Predictions of a model fitted to DFT for known or invented materials (not first-principles results):

When the point defect Co_Hg in Be₂HgSe₃ in Cc is calculated with ML-HSE06 (remark: further charges may be stable), the transition level above valence band (0/-1) is 2.10 eV.

When Cl₂Pb₅Se₄ in C2/m is calculated with ML-HSE06, the predicted band gap is 1.32 eV.